These calculated values have been blurred a little, so none is exact

Formula & Case & Theory & Association energy (positive means attraction) for La$_{Hf}$[−] + Sn$_{Hf}$[2−] -> (La$_{Hf}$-Sn$_{Hf}$)[3−] [eV] \\
\hline
baddeleyite-type HfO$_{2}$ & Sn$_{Hf}$-La$_{Hf}$ associate & approximate DFT-HSE06 & 0.2 \\